Machine-learning estimates, not calculations

Within ML-DFT-HSE06, the Mo(Al)-Ni(i) complex in theta-Al2O3 (space group #12) (remark: shallow levels aren't counted) is found to have a transition level ε(−/0) measured from the VBM of 5.53 eV.
Within estimated DFT-HSE06, the B(Si)-Ni(Hf) complex in zircon-type HfSiO4 (remark: shallow levels aren't counted) is found to have a transition level ε(−/0) measured from the VBM of 1.56 eV.